Estimated by a model fitted to DFT

At the ML-r2SCAN+rVV10 level, Pn-3m Cu2O(110) on P21/m ZrSe3(001) shows a work of separation W_sep of 0.8 J m⁻². At the ML-r2SCAN+rVV10 level, a hexagonal InN (0001)A/hexagonal CaAgAs (0001) junction shows a work of separation W_sep of 1.75 J m⁻². According to ML-r2SCAN+rVV10, a tetragonal AgGaS2 (110)/orthorhombic Ca3VN3 (001) junction has a work of separation W_sep of 1.55 J m⁻². At the ML-r2SCAN+rVV10 level, a hexagonal NbAu2 (10-10)/triclinic In4Sn3O12 (001) junction (remark: this method failed a lab check: work of separation) shows a work of separation W_sep of 3.74 J m⁻². At the ML-r2SCAN+rVV10 level, a cubic ThSe (100)/tetragonal Cu2ZnSnSe4 (100) junction (remark: this method failed a lab check: work of separation) shows a work of separation W_sep of 1.29 J m⁻². According to ML-r2SCAN+rVV10, a tetragonal Ca4As2O (001)/cubic LiH (100) junction has a work of separation W_sep of 0.43 J m⁻². At the ML-r2SCAN+rVV10 level, I4/mmm In(001) on Pm-3m TiRu(100) shows a work of separation W_sep of 3.13 J m⁻². At the ML-r2SCAN+rVV10 level, a hexagonal Sm (0001)/hexagonal Nb4AlC3 (0001) junction shows a work of separation W_sep of 3.24 J m⁻². According to ML-r2SCAN+rVV10, a cubic Rh (111)/cubic RhSi (110) junction has a work of separation W_sep of 4.07 J m⁻². At the ML-r2SCAN+rVV10 level, a cubic V3Sb (110)/orthorhombic In4Se3 (010) junction (remark: this method failed a lab check: work of separation) shows a work of separation W_sep of 2.28 J m⁻². According to ML-r2SCAN+rVV10, a cubic YbIn (100)/cubic PdCu3 (110) junction has a work of separation W_sep of 3.16 J m⁻². According to ML-r2SCAN+rVV10, a rhombohedral Ni3Se2 (01-12)/orthorhombic Mo2C (010) junction has a work of separation W_sep of 2.85 J m⁻².